Surrogate-model predictions

Formula, Theory, Remark, Work of separation [J/m²]
orthorhombic Ag₂BaSnSe₄(010)/hexagonal BaAgSb(0001), ML-r2SCAN+rVV10, -, 0.6
hexagonal AuSn(101̄1)/cubic ZrC(100), ML-r2SCAN+rVV10, -, 1.8
Ta-terminated Ta₂B(001) (CuAl2 type)/Cu(001) interface, ML-r2SCAN+rVV10, "this method has passed no lab check, and failed one on pairs that react", 4.3
rhombohedral LaCuO₃(101̄4)/monoclinic BaBiO₃(111), ML-r2SCAN+rVV10, this method failed a lab check: work of separation, 1.2
tetragonal InGaP₂(112) [zincblende (110)]/cubic Rb₂PtCl₆(110), ML-r2SCAN+rVV10, -, 0.3
cubic VN(100)/orthorhombic Ru₂Si(010), ML-r2SCAN+rVV10, -, 2.7
Y-terminated YB₂(112̄1) (aluminium diboride type)/Os(0001) interface, ML-r2SCAN+rVV10, "this method has passed no lab check, and failed one on pairs that react", 2.8
Fm-3m Cu(100) on Pnma ZrPtGe(001), ML-r2SCAN+rVV10, -, 3.3
spinel ZnAl₂S₄(111)/hexagonal CaAgP(101̄0), ML-r2SCAN+rVV10, -, 1.6
cubic AcH₂(111)/cubic PtAl(100), ML-r2SCAN+rVV10, -, 2.1
Pb(111) on LiF(001) (rock salt structure), ML-r2SCAN+rVV10, this method failed a lab check: a work of adhesion's change between two substrates, 0.3
rock-salt ErAs(100)/hexagonal Zr₃Al₃C₅(0001), ML-r2SCAN+rVV10, -, 1.7
cubic YZn(110)/C49 ZrSi₂(021), ML-r2SCAN+rVV10, -, 2.5
Cmcm CaAg(010) on Pm-3m CoGa(110), ML-r2SCAN+rVV10, -, 2
trirutile Bi₂MgO₆(100)/cubic CsPbF₃(100), ML-r2SCAN+rVV10, -, 0.6
tetragonal PrOI(001)/cubic Ge(111), ML-r2SCAN+rVV10, -, 0.2
tetragonal CuAu(001)/tetragonal Mo₂B(101), ML-r2SCAN+rVV10, -, 4.4
MgCO₃(101̄4) (calcite type)/Sr(001) interface, ML-r2SCAN+rVV10, this method failed a lab check: a work of adhesion's change between two substrates, 0.6
rhombohedral Ti₅Al₂C₃(0001)/orthorhombic TlI(010), ML-r2SCAN+rVV10, this method failed a lab check: work of separation, 1.3
R-3m RbLuS2(0001) on P63/mmc GaSe(0001), ML-r2SCAN+rVV10, -, 0.2
cubic SrHg(110)/trigonal BaZnO₂(101̄0), ML-r2SCAN+rVV10, this method failed a lab check: work of separation, 1.6
Pnma TiSi(001) on Pm-3m Ni3Si(100), ML-r2SCAN+rVV10, -, 4.4
I4/m Ta4N5(100) on P42/mnm CoGa3(001), ML-r2SCAN+rVV10, -, 2.5
β-YSF(0001)/rhombohedral Bi₂Se₃(0001), ML-r2SCAN+rVV10, -, 0.3
Y₂SiO₅(001) (X2 oxyorthosilicate type)/Pd(001) interface, ML-r2SCAN+rVV10, this method failed a lab check: a work of adhesion's change between two substrates, 1.1
HfGeO₄(112) (scheelite type)/La(001) interface, ML-r2SCAN+rVV10, this method failed a lab check: a work of adhesion's change between two substrates, 2.8
rhombohedral RbDyO₂(101̄4)/rhombohedral Bi₂Te₂Se(0001), ML-r2SCAN+rVV10, -, 0.4
hexagonal YGa₂(112̄0)/bcc K(110), ML-r2SCAN+rVV10, -, 1
tetragonal Ir₃Si(001)/C15 NdPt₂(110), ML-r2SCAN+rVV10, -, 4
perovskite SrBiO₃(101̄)/tetragonal GeO₂(110), ML-r2SCAN+rVV10, -, 2
P6/mmm YSi2(11-20) on Fm-3m LaH2(111), ML-r2SCAN+rVV10, -, 1.9
hexagonal ZnS(0001)A [4H polytype]/rhombohedral YI₃(0001), ML-r2SCAN+rVV10, -, 0.6